Properties predicted by machine learning for possibly hypothetical materials.

Cd5Hg5S4Te6 [Pbca] by ML-HSE06 with spin-orbit coupling where it matters, averaged at 300 K -> avg. m_h* at the HSE06 level 0.65 m0
BiO6ScZn2 [R3] by ML-r2SCAN -> effective mass of holes 3.9 m0
Cr3Na2NbS8 [P2221] by ML-r2SCAN -> effective mass of holes 2.21 m0
Ba2MgO3 [Immm] by ML-r2SCAN -> effective mass of holes 1.45 m0
Na2Si2O5 [Pbcn] by ML-r2SCAN -> effective mass of holes 9.7 m0
AgCeF5 [I41/a] by ML-r2SCAN -> effective mass of holes 11.4 m0
O25Ta9V [I-4] by ML-r2SCAN -> effective mass of holes 6.0 m0
C14H14N4S4 [C2/c] by ML-r2SCAN+rVV10 -> effective mass of holes 6.1 m0
(C6H10N2)(BrO4)2 [P-1] by ML-r2SCAN+rVV10 -> effective mass of holes 7.8 m0
BaBe2Sb2 [P-3m1] by ML-r2SCAN+rVV10 -> effective mass of holes 0.268 m0
CrMnO6Sn [P42nm] by ML-r2SCAN+U -> effective mass of holes 3.5 m0
AgHoSe2 [P212121] by ML-r2SCAN -> effective mass of holes 0.61 m0
HfO6Ti2 [P-31m] by ML-r2SCAN -> effective mass of holes 1.54 m0
C24H32PdAs4Se6 [P-1] by ML-r2SCAN+rVV10 -> effective mass of holes 6.1 m0
Cd3F4SrTe2 [Cmc21] by ML-r2SCAN+rVV10 -> effective mass of holes 0.79 m0
Ag8Li7NaO16Zn8 [P3m1] by ML-r2SCAN -> effective mass of holes 2.18 m0